Predictions of a model fitted to DFT for known or invented materials (not calculations):

We ran an ML model of a dielectric-dependent hybrid with spin–orbit coupling on Y0.5Bi0.5Al0.25In0.75O3/NaTaxNb1−xO3 (x = 0.25) (substrate: SrTiO3(001)) (remark: this method failed a lab check) and found that its hole barrier from the first layer into the second is 1.01 eV.
When β-(AlxGa1−x)2O3 (x = 0.375)/β-AlInxGa1−xO3 (x = 0.5) (substrate: β-In0.5Ga1.5O3(010)) is calculated with an ML model of a dielectric-dependent hybrid with spin–orbit coupling (remark: this method failed a lab check), the hole barrier from the first layer into the second is 0.14 eV.
When β-Ga2O3/β-Al1.25In0.5Ga0.25O3 (substrate: β-Al1.25Ga0.75O3(−201)) is calculated with an ML model of a dielectric-dependent hybrid with spin–orbit coupling (remark: this method failed a lab check), the hole barrier from the first layer into the second is -0.18 eV.
We ran an ML model of a dielectric-dependent hybrid with spin–orbit coupling on CaZrxTi1−xO3 (x = 0.75)/SrSnO3 (substrate: NdScO3(001)) (remark: this method failed a lab check) and found that its hole barrier from the first layer into the second is 0.39 eV.
We ran an ML model of a dielectric-dependent hybrid with spin–orbit coupling on β-AlInxGa1−xO3 (x = 0.5)/β-Al1.25In0.25Ga0.5O3 (substrate: β-Al0.5Ga1.5O3(−201)) (remark: this method failed a lab check) and found that its hole barrier from the first layer into the second is 0.39 eV.
When KxNa1−xTaO3 (x = 0.5)/SrZrxHf1−xO3 (x = 0.75) (substrate: SrZr0.75Sn0.25O3(001)) is calculated with an ML model of a dielectric-dependent hybrid with spin–orbit coupling (remark: this method failed a lab check), the hole barrier from the first layer into the second is 0.51 eV.
When LaScxLu1−xO3 (x = 0.5)/KxNa1−xSbO3 (x = 0.5) (substrate: Y0.5Bi0.5ScO3(001)) is calculated with an ML model of a dielectric-dependent hybrid with spin–orbit coupling (remark: this method failed a lab check), the hole barrier from the first layer into the second is 0.80 eV.
We ran an ML model of a dielectric-dependent hybrid with spin–orbit coupling on SrxCa1−xTiO3 (x = 0.5)/SrHfO3 (substrate: SrTiO3(001)) (remark: this method failed a lab check) and found that its hole barrier from the first layer into the second is 0.67 eV.